Surrogate-model predictions

| formula | symmetry | system | functional | result |
|---|---|---|---|---|
| wurtzite GaN | - | F atom occupying a N site next to a Ga_i interstitial | ML-HSE06 | binding energy (positive if they attract) (F_N(0) + Ga_i(+1) + 2 e⁻ → F_N–Ga_i(-1)) 2.03 eV |
| diamond-cubic Ge | Fd-3m | zinc on the germanium site next to an oxygen atom at an interstitial site | ML-HSE06 | binding energy (positive if they attract) (Zn_Ge(-2) + O_i(0) + 2 h⁺ → Zn_Ge–O_i(0)) 0.21 eV |
| rock-salt MgO | - | 1NN complex of one Na atom in an interstitial position with the H interstitial | ML-HSE06 | neutral binding energy 3.17 eV |
| c-silicon | - | substitutional boron complexed with the vanadium interstitial | ML-HSE06 | binding energy (positive if they attract) (Fermi level at the valence band's top) 0.96 eV |
| θ-Al2O3 | - | single Cr interstitial and Mg occupying one Al site on neighbouring sites | ML-predicted HSE06 | binding energy of the +1 complex 1.46 eV |
| cubic BN | - | substitutional Ti on the B sublattice beside a Sb_B substitution | ML-predicted HSE06 | binding energy with the Fermi level at the conduction band's bottom 1.48 eV |
| monoclinic ZrO2 | P21/c | nearest-neighbor pair of interstitial O and an Al atom occupying a Zr site | estimated HSE06 | charge-conserving binding energy for Al_Zr(-1) + O_i(0) → Al_Zr–O_i(-1) 0.55 eV |
| 4H-SiC | - | Al on Si's site next to interstitial F | ML-estimated HSE06 | neutral complex dissociation energy 2.75 eV |
| cubic In2O3 | - | substitutional Cl on the O site with Si at a site normally held by O as its nearest neighbour | estimated HSE06 | energy released by the reaction Cl_O(+1) + Si_O(-1) → Cl_O–Si_O(0) 0.5 eV |
| beta-Ga2O3 | C2/m | I_O-Ga_i pair | estimated HSE06 | binding energy (positive if they attract) (I_O(+1) + Ga_i(+1) → I_O–Ga_i(+2)) -0.22 eV |
| bulk 2H-WS2 | - | interstitial F atom as a nearest neighbour of Ta substituting for W | ML-estimated HSE06 | binding energy (positive if they attract) (Ta_W(-1) + F_i(-1) → Ta_W–F_i(-2)) -0.35 eV |
| wurtzite AlN | - | interstitial K as a nearest neighbour of substitutional Ge on the Al site | ML-HSE06 | binding energy with the Fermi level at the conduction band's bottom 1.26 eV |
| zinc-blende InP | F-43m | P on In's site next to interstitial Na | surrogate HSE06 | binding energy of the pair in charge state +2 -0.16 eV |
| fluorite CaF2 | - | Cd_Ca-Cd_Ca pair | ML-predicted HSE06 | pair binding energy (Cd_Ca(0) + Cd_Ca(+1) → Cd_Ca–Cd_Ca(+1)) 0.37 eV |
| zinc-blende AlAs | - | complex of the H interstitial and one C atom in place of a host Al atom at nearest-neighbour separation | ML-estimated HSE06 | binding energy with the Fermi level at the valence band's top 0.46 eV |
| β-Si3N4 | P63/m | vacancy of N next to interstitial vanadium (V, which isn't a vacancy) | estimated HSE06 | binding energy (positive if they attract) (v_N(-2) + vanadium_i(-1) → v_N–vanadium_i(-3)) 2.9 eV |